Estimates from a network trained on simulations:

compound & method & remark & refractive index n at λ = 633 nm \\
\hline
a-B$_{0.66}$La$_{0.34}$O$_{1.5}$ & ML-r2SCAN with HSE06's shift & a learned potential made the glass; this method failed a lab check & 1.765 \\
a-HfO$_{2}$-TiO$_{2}$-Nb$_{2}$O$_{5}$ (25.9 mol% TiO$_{2}$ and 3.6 mol% Nb$_{2}$O$_{5}$, balance HfO$_{2}$) & ML-r2SCAN with HSE06's shift & a learned potential made the glass; this method failed a lab check & 2.179 \\
a-La$_{0.64}$Al$_{0.36}$O$_{1.5}$ & ML-r2SCAN with HSE06's shift & a learned potential made the glass; this method failed a lab check & 1.949 \\
a-Al$_{0.7}$Si$_{0.3}$O$_{x}$N$_{y}$ (N/(N+O) = 0.36) & ML-r2SCAN with HSE06's shift & a learned potential made the glass; this method failed a lab check & 1.797 \\
amorphous Si41Al38Y11Hf10 oxide & ML-r2SCAN with HSE06's shift & a learned potential made the glass; this method failed a lab check & 1.666 \\
a-Al$_{2}$O$_{3}$-MgO-SnO$_{2}$ (28.7 mol% SnO$_{2}$ and 25 mol% Al$_{2}$O$_{3}$, balance MgO) & ML-r2SCAN with HSE06's shift & a learned potential made the glass; this method failed a lab check & 1.783 \\
a-Si$_{0.7}$Al$_{0.3}$O$_{x}$N$_{y}$ (N/(N+O) = 0.25) & ML-r2SCAN with HSE06's shift & a learned potential made the glass; this method failed a lab check & 1.665 \\
a-B$_{2}$O$_{3}$-CaO-ZrO$_{2}$ (34.4 mol% ZrO$_{2}$ and 27.4 mol% B$_{2}$O$_{3}$, balance CaO) & ML-r2SCAN with HSE06's shift & a learned potential made the glass; this method failed a lab check & 1.807 \\
a-Al$_{2}$O$_{3}$-CaO-SiO$_{2}$ (29.8 mol% CaO and 28.4 mol% SiO$_{2}$, balance Al$_{2}$O$_{3}$) & ML-r2SCAN with HSE06's shift & a learned potential made the glass; this method failed a lab check & 1.634 \\
a-GeO$_{2}$-Bi$_{2}$O$_{3}$ (28.2 mol% Bi$_{2}$O$_{3}$, balance GeO$_{2}$) & ML-r2SCAN with HSE06's shift & a learned potential made the glass; this method failed a lab check & 2.046 \\
a-Ta$_{2}$O$_{5}$-La$_{2}$O$_{3}$-ZrO$_{2}$-Al$_{2}$O$_{3}$ (22.7 mol% Ta$_{2}$O$_{5}$, 21.1 mol% La$_{2}$O$_{3}$ and 12.5 mol% Al$_{2}$O$_{3}$, balance ZrO$_{2}$) & ML-r2SCAN with HSE06's shift & a learned potential made the glass; this method failed a lab check & 2.056 \\
amorphous Si75Al25 oxynitride with 22% N & ML-r2SCAN with HSE06's shift & a learned potential made the glass; this method failed a lab check & 1.635 \\
a-Al$_{2}$O$_{3}$-SrO (47.3 mol% SrO, balance Al$_{2}$O$_{3}$) & ML-r2SCAN with HSE06's shift & a learned potential made the glass; this method failed a lab check & 1.674 \\
a-Al$_{2}$O$_{3}$-ZrO$_{2}$ (31.9 mol% ZrO$_{2}$, balance Al$_{2}$O$_{3}$) & ML-r2SCAN with HSE06's shift & a learned potential made the glass; this method failed a lab check & 1.799 \\
a-ZrO$_{2}$-SiO$_{2}$-BaO (45 mol% SiO$_{2}$ and 8 mol% BaO, balance ZrO$_{2}$) & ML-r2SCAN with HSE06's shift & a learned potential made the glass; this method failed a lab check & 1.824 \\
amorphous Zr93Sc7 oxide & ML-r2SCAN with HSE06's shift & a learned potential made the glass; this method failed a lab check & 2.200 \\